# Output of a DFT surrogate for real and hypothetical materials (not calculations)

ML-r2SCAN with HSE06 band edges gives antisite Si on the Mg sublattice in MgSiAsP [I2<sub>1</sub>2<sub>1</sub>2<sub>1</sub>] (in the growth that favours it most) (remark: further charges may be stable) a defect formation energy at mid-gap of 1.20 eV.
ML-HSE06 + spin-orbit coupling gives the junction between Cd<sub>0.5625</sub>Hg<sub>0.4375</sub>S and silicon, (001) orientation, at the in-plane lattice constant of InP (remark: this method failed a lab check) a valence band offset (Hg<sub>0.4375</sub>Cd<sub>0.5625</sub>S relative to Si) of -0.91 eV.
ML-HSE06 gives K<sub>2</sub>TaF<sub>5</sub>·H<sub>2</sub>O [C2/c] a predicted band gap of 4.83 eV.
ML-r2SCAN+U and HSE06 predicts that CsBaF<sub>3</sub> [Pm-3m] has a static relative permittivity of 12.4.